# Neural-network predictions for materials that may not exist (not simulated directly)

[ML-r²SCAN] TlTa6Se7 (space group R-3, no. 148): bare plasma frequency ω_pl = 1.77 eV
[ML-r²SCAN] LaCuPt (space group P-6m2, no. 187): bare plasma frequency ω_pl = 4.03 eV